HfMnCoSi (F-43m, No. 216) was studied in ML-DFT-r2SCAN, where its high-frequency relative permittivity equals 26.1.

Within ML-DFT-r2SCAN, the YAg2Zn2(TaO4)3 (001) surface (I41/acd, No. 142) is found to have a surface energy of 1.22 J/m2.

amorphous Hf48Al21Zr17Si14 oxynitride with 30% N was studied in ML-r2SCAN with HSE06's shift (remark: a learned potential made the glass; this method failed a lab check), where its predicted optical band gap E_g from the Tauc plot equals 3.83 eV.

Within ML-DFT-r2SCAN, Na5PuO6 (C2/m, No. 12) is found to have a formation energy of -2.17 eV/atom.

Within ML-r2SCAN+rVV10, NaBr (Fm-3m, No. 225) is found to have a modulus of rigidity of 14.5 GPa.

the NaSbO3–Sr0.5Ca0.5Zr0.5Hf0.5O3 heterointerface, coherently strained to (001)-oriented SrSnO3 was studied in an ML model of a dielectric-dependent hybrid+SOC (remark: this method failed a lab check), where its valence-band edge of NaSbO3 above that of Sr0.5Ca0.5Zr0.5Hf0.5O3 equals -0.07 eV.

Within ML-DFT-r2SCAN, Sn in dilute solid solution in bcc Nb is found to have a solution energy E_sol (elemental solute reference) of -0.80 eV.

Within ML-DFT-r2SCAN, glassy Mg–Si–Al–Ti–O–N (16.5 at.% Mg, 14.8 at.% Si, 7.6 at.% Al, 3.4 at.% Ti, 44.4 at.% O and 13.3 at.% N) (remark: a learned potential made the glass) is found to have a predicted bandgap with tail states of 2.75 eV.